Machine-learning estimates for possibly hypothetical materials.

(100)-oriented Zn3Pd2Ir surface (P4/mmm, #123) by ML-r2SCAN meta-GGA → E_vac − E_F 4.23 eV
(116)-oriented YPd2Sc surface (I4/mmm, #139) by ML-r2SCAN meta-GGA → E_vac − E_F 3.27 eV
(101)-oriented Bi2Au2SrY2 surface (I4_1/amd, #141) by ML-r2SCAN+rVV10 → E_vac − E_F 3.50 eV
(100)-oriented Zn2Hf surface (Fd-3m, #227) by ML-r2SCAN meta-GGA → E_vac − E_F 3.88 eV